Calculated results with some random noise added

Crystal & Space group & Case & Theory & Remark & Result \\
\hline
α-Al2O3 & - & diffusing C interstitials, q = +4 & approximate HSE06 & r2SCAN's barrier changed by +0.65 eV from the smaller supercell to the larger, so it may not be converged in the cell's size & rate-limiting migration barrier (in all three dimensions) 3.79 eV \\
monoclinic ZrO2 & - & 0 state of C_O + V_O complex & approximate r2SCAN & - & rate-limiting migration barrier (along [0 1 0]) 2.09 eV \\
β-Si3N4 & - & S interstitial in charge state -2 & approximate r2SCAN & - & diffusion barrier (along [0 0 1]) 0.14 eV \\
GaAs & F-43m & nickel migration by the interstitial mechanism, zinc-blende, charge +1, unpaired electrons: 1 & approximate r2SCAN & - & activation energy for migration (in all three dimensions) 0.22 eV \\
GeO2 & P42/mnm & N_O with a neighbouring V_O carrying total charge +1, rutile & approximate HSE06 & - & migration enthalpy (in all three dimensions) 2.23 eV \\
GaSb & - & H interstitial in the -1 charge state, zinc-blende & approximate r2SCAN & - & rate-limiting migration barrier (in all three dimensions) 0.56 eV \\
BeO & P63mc & Zn in interstitial configuration with charge 0, wurtzite & approximate r2SCAN & - & migration barrier (within the (0 0 1) plane) 1.19 eV \\
AlAs & F-43m & He migration by the interstitial mechanism, zinc-blende, charge 0 & approximate r2SCAN & - & migration barrier (in all three dimensions) 0.8 eV \\
ZrSiO4 & - & C substituting O and migrating via a O vacancy carrying total charge -2, zircon-type & approximate r2SCAN & - & migration barrier (in all three dimensions) 4.39 eV \\
ZnTe & F-43m & diffusing Ca interstitials in the +2 charge state, zinc-blende & approximate r2SCAN & - & activation energy for migration (in all three dimensions) 1.87 eV \\
Si & - & Zn in interstitial configuration carrying total charge +2, diamond-cubic & approximate r2SCAN & - & migration barrier (in all three dimensions) 0.1 eV \\
In2O3 & Ia-3 & B(i)(+3), bixbyite & approximate r2SCAN & - & migration energy (in all three dimensions) 1.88 eV \\
bulk 2H-WS2 & - & interstitial He [0] & approximate r2SCAN & - & kinetic barrier to long-range diffusion (within the (0 0 1) plane) 1.2 eV \\
ZnS & - & Se substituting S and migrating via a S vacancy with charge +2, zinc-blende & approximate r2SCAN & - & migration enthalpy (in all three dimensions) 1.71 eV \\
WSe2 & - & Ge_int(0), bulk 2H, unpaired electrons: 2 & approximate r2SCAN & r2SCAN's barrier changed by -0.14 eV from the smaller supercell to the larger, so it may not be converged in the cell's size; If the spin changes on the way, to 0 unpaired electrons, the barrier in r2SCAN could be as low as 0.63 eV; If the spin changes on the way, to 0 unpaired electrons, the barrier in HSE06 could be as low as 0.56 eV & kinetic barrier to long-range diffusion (within the (0 0 1) plane) 0.56 eV \\
SiC & F-43m & vacancy-mediated As diffusion, 3C, on Si's site, paired with a vacancy of Si, charge +1 & approximate r2SCAN & In r2SCAN the search met a form with two or more host atoms on other elements' sites, 2.7 eV under the path's top; The program warned of excitonic_instability at the lowest form or on the highest hop, so an electronic state may not be the lowest; At the highest saddle the closed shell isn't the lowest electronic state; If the spin changes on the way, to 2 unpaired electrons, the barrier in r2SCAN could be as low as 5.59 eV; If the spin changes on the way, to 2 unpaired electrons, the barrier in HSE06 could be as low as 6.25 eV & migration barrier (in all three dimensions) 6.06 eV \\
MgO & Fm-3m & Ca migration by the vacancy mechanism, rock-salt, on Mg's site, paired with a vacancy of Mg, charge -2 & approximate HSE06 & - & kinetic barrier to long-range diffusion (in all three dimensions) 2.3 eV \\
Ga2O3 & C2/m & interstitial nickel diffusion, β-phase, charge +1, unpaired electrons: 1 & approximate HSE06 & - & rate-limiting migration barrier (along [0 1 0]) 0.18 eV \\